V4SnGeC2 in P-6m2 by ML-r²SCAN → plasma frequency ω_p 3.8 eV
Pt₄CoLa in P6/mmm, no. 191 by ML-r²SCAN → predicted energy band gap 0.0 eV
barium diselenide in C222₁, no. 20 by ML-r2SCAN+rVV10 → predicted energy band gap 1.0 eV
amorphous SiO₂-TiO₂ (molar ratio 89:11) by an ML model of a learned potential → ρ 2.2 g/cm3
RhPt₇ in P4/m, no. 83, paired Rh-on-Pt and Pt-on-Rh antisites, charge: 0 by ML-r²SCAN → energy cost of swapping two nearby atoms 0.0 eV
AlAs(001)–YH₂ interface by ML-r²SCAN → interfacial energy per unit area (γ_int) -0.2 J m-2
amorphous Al₂O₃–SiO₂–Nb₂O₅ (30.7 mol% Al₂O₃, 57.1 mol% SiO₂, 12.1 mol% Nb₂O₅) by ML-r²SCAN (remark: a learned potential made the glass) → formation energy -3.0 eV atom⁻¹
amorphous Al46C36P18 oxide by ML-r2SCAN+rVV10 (remark: a learned potential made the glass) → formation energy -2.7 eV atom⁻¹